1. La2B5 (C2/c): ML-r²SCAN single-crystal elastic constant C13 51 GPa
2. Si6Bi2SbP (P2_1/c, monoclinic): ML-r2SCAN+rVV10 single-crystal elastic constant C13 16 GPa
3. LaScNi10 (Pmmm, orthorhombic): ML-r²SCAN single-crystal elastic constant C13 106 GPa
4. CeNiGe (Pnma, orthorhombic): ML-r²SCAN single-crystal elastic constant C13 62 GPa
5. Mn3Co4Pt (Amm2, orthorhombic): ML-r²SCAN single-crystal elastic constant C13 108 GPa
6. 6H-perovskite Ba3NiIr2O9: ML-r2SCAN+U single-crystal elastic constant C13 75 GPa
7. Pb3TaF11 (I4_1md, tetragonal): ML-r²SCAN single-crystal elastic constant C13 31 GPa
8. Sr2Pt3Cu4Sn (P-4m2): ML-r²SCAN single-crystal elastic constant C13 89 GPa
9. CaTiAg4 (P4/mmm, tetragonal): ML-r²SCAN single-crystal elastic constant C13 61 GPa
10. Er2GeS (R-3m, rhombohedral): ML-r2SCAN+rVV10 single-crystal elastic constant C13 54 GPa
11. Tb7IrBr12 (R-3, rhombohedral): ML-r2SCAN+rVV10 single-crystal elastic constant C13 11 GPa
12. Ti2Nb3Ir2 (R-3m, rhombohedral): ML-r²SCAN single-crystal elastic constant C13 149 GPa